Estimates, from a fitted model

Columns: ML-estimated hardness H [GPa]; ML-estimated Debye temperature Θ_D [K]; ML-estimated linear thermal expansion coefficient [10⁻⁶/K]; ML-estimated heat conductivity [W/(cm K)]
Ti3Rh | 4.28 250 9.5 0.10
Ba2SrAl3N5 | 8.0 390 9.5 0.022
Ta0.94V0.06C | 29.0 600 7.1 0.35
Ti0.82P0.094As0.006Al1.08 | 5.2 560 11.9 0.17
CsRu1.92Fe0.08As2 | 4.09 220 17.6 0.059
Zr0.95Ho0.05O1.926 | 11.1 560 8.2 0.045
Nb0.56Ta4.44Si3 | 15.0 400 7.9 0.18
SrYCuS3 | 2.87 300 13.8 0.017